Nb2IrB6 in Pmmn | ML-hybrid DFT (HSE06) | predicted E_gap 0.0 eV
PtLuTaB6 in Pbam, (231) surface | ML-DFT (r2SCAN) | work function φ 4.4 eV
BiPtS3 in No. 2 | ML-hybrid DFT (HSE06) | predicted E_gap 0.7 eV
interface of AlAs1−xPx (x = 0.75) with Si1−xGex (x = 0.65625), pseudomorphic on InP(110) | ML-HSE06+SOC (remark: this method failed a lab check) | valence band offset E_v(AlAs0.25P0.75) − E_v(Si0.34375Ge0.65625) -1.1 eV
RaBeAl2Si8P14 in No. 1 | ML-DFT (r2SCAN) | electronic part of the relative permittivity (ε_el) 9
Sr2AuTe in No. 63, (001)-oriented surface | ML-r2SCAN+rVV10 | work function φ 2.8 eV
interface of La0.5Y0.5Al0.25Ga0.75O3 with BiScO3, pseudomorphic on Ca0.5Pb0.5TiO3(001) | an ML model of a dielectric-dependent hybrid+SOC (remark: this method failed a lab check) | conduction band offset E_c(BiScO3) − E_c(La0.5Y0.5Al0.25Ga0.75O3) -1.6 eV
K2As2Se3S in No. 1 | ML-r2SCAN+rVV10 | bulk modulus B_0 15 GPa